Formula	Space group	System	Functional	Remark	Result
stannite CuZn2GaS4	-	Nd incorporated on the Zn sublattice, under the most favorable growth conditions for the defect	ML-r2SCAN with HSE06 band edges	further charges may be stable	E_form (E_F at midgap) 1.9 eV
Sr2Al6O11	Pnnm	Cl on O's site, in the growth that favours it most	ML-r2SCAN with HSE06 band edges	further charges may be stable	E_form (E_F at midgap) 1.4 eV
CsBeAsO4	Pna21	Be on As's site, in the growth that favours it most	ML-r2SCAN with HSE06 band edges	further charges may be stable	E_form (E_F at midgap) 2.9 eV
Zn2SnSe4	I-4	Br incorporated on the Se sublattice, under the most favorable growth conditions for the defect	ML-r2SCAN+rVV10 with HSE06 band edges	further charges may be stable	E_form (E_F at midgap) 0.8 eV
CNGS (Ca3Ga3NbSi2O14)	-	H interstitial	an ML model of the study of a defect (r2SCAN, against HSE06's band edges)	further charges may be stable	E_form (mid-gap Fermi level, growth conditions favoring the defect) 0.2 eV
SrPbTi2O6	Fm-3m	vacancy on the Ti sublattice, under the most favorable growth conditions for the defect	ML-r2SCAN with HSE06 band edges	further charges may be stable	E_form (E_F at midgap) 0.8 eV
NaZnPO4	P21/c	Na vacancy, in the growth that favours it most	ML-r2SCAN with HSE06 band edges	further charges may be stable	E_form (E_F at midgap) 0.3 eV
Na2WO2F4	Pbcn	vacancy on the W sublattice, under the most favorable growth conditions for the defect	ML-r2SCAN with HSE06 band edges	further charges may be stable	E_form (E_F at midgap) 6.9 eV
Ca4Gd4Al2O13	C2221	Ca antisite on the Gd site, under the most favorable growth conditions for the defect	ML-r2SCAN with HSE06 band edges	further charges may be stable	E_form (E_F at midgap) -0.6 eV
CaMg2As2	P-3m1	O incorporated on the Mg sublattice, under the most favorable growth conditions for the defect	ML-r2SCAN with HSE06 band edges	further charges may be stable	E_form (E_F at midgap) 2.4 eV
SnZrO4	P-4m2	Sn vacancy, in the growth that favours it most	ML-r2SCAN with HSE06 band edges	further charges may be stable	E_form (E_F at midgap) 5.3 eV
HgGaSbTe	R3m	Pd interstitial	an ML model of the study of a defect (r2SCAN+rVV10, against HSE06's band edges)	further charges may be stable	E_form (mid-gap Fermi level, growth conditions favoring the defect) 1.5 eV
GaVO4	Cmcm	F on O's site, in the growth that favours it most	ML-r2SCAN with HSE06 band edges	further charges may be stable	E_form (E_F at midgap) 0.4 eV
Rb3InO3	P21/c	In antisite on the Rb site, under the most favorable growth conditions for the defect	ML-r2SCAN with HSE06 band edges	further charges may be stable	E_form (E_F at midgap) 0.6 eV
Hg2SnSe4	I-4	interstitial H	an ML model of the study of a defect (r2SCAN+rVV10, against HSE06's band edges)	further charges may be stable	E_form (mid-gap Fermi level, growth conditions favoring the defect) 0.7 eV
Bi2S2Se	R-3m	interstitial Ru	an ML model of the study of a defect (r2SCAN+rVV10, against HSE06's band edges)	further charges may be stable	E_form (mid-gap Fermi level, growth conditions favoring the defect) 0.9 eV
Zn3Al2SeS5	R3	Ga incorporated on the Al sublattice, under the most favorable growth conditions for the defect	ML-r2SCAN+rVV10 with HSE06 band edges	further charges may be stable	E_form (E_F at midgap) 0.1 eV
Cu2MgTeSe4	I-4	P interstitial	an ML model of the study of a defect (r2SCAN, against HSE06's band edges)	further charges may be stable	E_form (mid-gap Fermi level, growth conditions favoring the defect) 2.0 eV
CuInZrSe3	Cmcm	H interstitial, under the most favorable growth conditions for the defect	ML-r2SCAN with HSE06 band edges	further charges may be stable	E_form (E_F at midgap) 1.5 eV
foordite SnNb2O6	-	Ta incorporated on the Nb sublattice, under the most favorable growth conditions for the defect	ML-r2SCAN with HSE06 band edges	further charges may be stable	E_form (E_F at midgap) -0.1 eV
Al4SnSe7	Pc	Si incorporated on the Al sublattice, under the most favorable growth conditions for the defect	ML-r2SCAN+rVV10 with HSE06 band edges	further charges may be stable	E_form (E_F at midgap) 0.7 eV
AcVO4	Cmcm	interstitial O, in the growth that favours it most	ML-r2SCAN with HSE06 band edges	further charges may be stable	E_form (E_F at midgap) 2.1 eV
CaFe3(CO3)4	R3	vacancy on the O sublattice, under the most favorable growth conditions for the defect	ML-r2SCAN with HSE06 band edges	further charges may be stable	E_form (E_F at midgap) 2.4 eV
SrMo2Ge4S6	Pbca	vacancy on the Sr sublattice, under the most favorable growth conditions for the defect	ML-r2SCAN with HSE06 band edges	further charges may be stable	E_form (E_F at midgap) 0.6 eV